tetragonal Ga₂Ir₄Ge₃Sb (P4̄m2, tetragonal) by ML-r²SCAN -> interband ε2 (5 eV) 12